glassy Si₅As₃₅Te₄₁Se₁₉ (at.%) | an ML model of a learned potential | density 4.86 g/cc
NbCrN on SiGe(110) | ML-r2SCAN with HSE06 band edges (remark: this method failed a lab check) | n-type Schottky barrier height 0.65 eV
ordered Mg₀.₂₅Zn₀.₇₅S (112) (P4̄m2), from the bulk band edges | ML-r2SCAN | valence band maximum below the vacuum level 6.42 eV
glassy Ga₃₂Ge₁₃Si₂₅Te₃₀ (at.%) | ML-r2SCAN+rVV10 (remark: a learned potential made the glass) | formation energy relative to the pure elements -0.02 eV per atom
magnesium thorium vanadium oxide (MgThV₂O₈) (P2₁), at 300 K | ML-r2SCAN+U | lattice thermal conductivity without isotope scattering 2.17 W/(m·K)
ordered Mg₀.₂₅Cd₀.₅Zn₀.₂₅Sb (P2₁) | ML-HSE06 | predicted electronic band gap 0.68 eV
monolayer SnO on AuAl2(111) | ML-r2SCAN+rVV10 with HSE06 band edges (remark: this method failed a lab check) | n-type Schottky barrier height 1.62 eV
ZnₓMg₁₋ₓS (x = 0.0625)/InₓGa₁₋ₓP (x = 0.375) on a (110) Sn substrate | ML-HSE06 + spin-orbit coupling (remark: this method failed a lab check) | VBM of Zn₀.₀₆₂₅Mg₀.₉₃₇₅S relative to In₀.₃₇₅Ga₀.₆₂₅P -1.91 eV